In0.125Ga0.875As0.0625Sb0.9375/InP0.25As0.75 heterojunction, strained to InP (001) by ML-HSE06 + spin-orbit coupling (remark: this method failed a lab check) -> conduction-band edge of the second layer above that of the first layer -0.78 eV
MgSe/In0.1875Ga0.8125Sb on InP(001) by ML-HSE06 + spin-orbit coupling (remark: this method failed a lab check) -> conduction-band edge of the second layer above that of the first layer -0.26 eV
GaP0.375As0.625/Al0.75Ga0.25As0.875P0.125 heterojunction, strained to GaAs (110) by ML-HSE06 + spin-orbit coupling (remark: this method failed a lab check) -> conduction-band edge of the second layer above that of the first layer 0.07 eV
In0.25Ga0.75P0.375Sb0.625/Ga0.125In0.875P heterojunction, strained to InP (001) by ML-HSE06 + spin-orbit coupling (remark: this method failed a lab check) -> conduction-band edge of the second layer above that of the first layer -0.26 eV
Ga0.75In0.25P/GaP0.25As0.75 heterojunction, strained to Ge (110) by ML-HSE06 + spin-orbit coupling (remark: this method failed a lab check) -> conduction-band edge of the second layer above that of the first layer -0.14 eV
In0.1875Al0.125Ga0.6875As/AlAs on In0.125Ga0.875As(001) by ML-HSE06 + spin-orbit coupling (remark: this method failed a lab check) -> conduction-band edge of the second layer above that of the first layer 0.23 eV
In0.6875Al0.125Ga0.1875P/Hg0.25Zn0.25Cd0.5Te heterojunction, strained to AlSb (110) by ML-HSE06 + spin-orbit coupling (remark: this method failed a lab check) -> conduction-band edge of the second layer above that of the first layer 0.60 eV
Ga0.75In0.25Sb/Cd0.6875Mg0.3125S0.75Te0.25 heterojunction, strained to InP (001) by ML-HSE06 + spin-orbit coupling (remark: this method failed a lab check) -> conduction-band edge of the second layer above that of the first layer -0.34 eV
CdS/In0.6875Al0.3125As on GaP0.3125Sb0.6875(001) by ML-HSE06 + spin-orbit coupling (remark: this method failed a lab check) -> conduction-band edge of the second layer above that of the first layer 0.22 eV
In0.4375Al0.5625As0.625P0.375/Zn0.125Mg0.875S0.75Te0.25 on InP(110) by ML-HSE06 + spin-orbit coupling (remark: this method failed a lab check) -> conduction-band edge of the second layer above that of the first layer 0.23 eV
InP0.9375As0.0625/GaP heterojunction, strained to GaAs (001) by ML-HSE06 + spin-orbit coupling (remark: this method failed a lab check) -> conduction-band edge of the second layer above that of the first layer 0.21 eV
CdTe/Hg0.5Zn0.0625Mg0.4375Te heterojunction, strained to Cd0.5Mg0.5Te (110) by ML-HSE06 + spin-orbit coupling (remark: this method failed a lab check) -> conduction-band edge of the second layer above that of the first layer -0.23 eV
In0.1875Al0.8125As0.75P0.25/Ga0.625In0.375P heterojunction, strained to GaAs (001) by ML-HSE06 + spin-orbit coupling (remark: this method failed a lab check) -> conduction-band edge of the second layer above that of the first layer 0.08 eV
Al0.0625Ga0.9375As0.375P0.625/Si heterojunction, strained to GaAs (001) by ML-HSE06 + spin-orbit coupling (remark: this method failed a lab check) -> conduction-band edge of the second layer above that of the first layer -0.77 eV
Si0.0625Ge0.875Sn0.0625/Al0.5Ga0.5As0.4375Sb0.5625 heterojunction, strained to In0.3125Al0.6875As0.75P0.25 (001) by ML-HSE06 + spin-orbit coupling (remark: this method failed a lab check) -> conduction-band edge of the second layer above that of the first layer 0.46 eV
Ge/Ge0.28125Si0.71875 heterojunction, strained to Si (001) by ML-HSE06 + spin-orbit coupling (remark: this method failed a lab check) -> conduction-band edge of the second layer above that of the first layer -0.31 eV
Cd0.0625Zn0.9375O/In0.0625Al0.625Ga0.3125N on In0.3125Al0.6875N(0001) by ML-HSE06 + spin-orbit coupling (remark: this method failed a lab check) -> conduction-band edge of the second layer above that of the first layer 0.99 eV
Ga0.25In0.75As/GaP0.75As0.25 heterojunction, strained to AlAs (001) by ML-HSE06 + spin-orbit coupling (remark: this method failed a lab check) -> conduction-band edge of the second layer above that of the first layer 0.68 eV
GaSb0.4375As0.5625/Ga0.6875In0.3125As heterojunction, strained to In0.375Al0.625As (001) by ML-HSE06 + spin-orbit coupling (remark: this method failed a lab check) -> conduction-band edge of the second layer above that of the first layer -0.40 eV
Ge0.96875Si0.03125/Ge heterojunction, strained to Si (001) by ML-HSE06 + spin-orbit coupling (remark: this method failed a lab check) -> conduction-band edge of the second layer above that of the first layer 0.01 eV
Al0.5Ga0.5As0.75Sb0.25/In0.375Al0.3125Ga0.3125As heterojunction, strained to GaSb (001) by ML-HSE06 + spin-orbit coupling (remark: this method failed a lab check) -> conduction-band edge of the second layer above that of the first layer -0.36 eV
Al0.25In0.75As/Zn0.4375Cd0.5625S0.5625Se0.0625Te0.375 heterojunction, strained to InAs (001) by ML-HSE06 + spin-orbit coupling (remark: this method failed a lab check) -> conduction-band edge of the second layer above that of the first layer 0.33 eV
AlSb/In0.25Al0.25Ga0.5As0.5Sb0.5 heterojunction, strained to GaSb (001) by ML-HSE06 + spin-orbit coupling (remark: this method failed a lab check) -> conduction-band edge of the second layer above that of the first layer -0.70 eV
In0.0625Al0.875Ga0.0625N/In0.0625Al0.4375Ga0.5N on GaN(10−10) by ML-HSE06 + spin-orbit coupling (remark: this method failed a lab check) -> conduction-band edge of the second layer above that of the first layer -0.49 eV